Surrogate-model predictions

| formula | system | theory | remark | result |
|---|---|---|---|---|
| diamond | Si_C-Sn_C complex | ML-HSE06 | shallow levels aren't counted | +2/+1 level below the conduction band minimum 5.1 eV |
| tetragonal SrTiO3 | Cl_i interstitial beside substitutional Se on the O sublattice | ML-estimated HSE06 | shallow levels aren't counted | transition level below conduction band (+5/+3) 2.58 eV |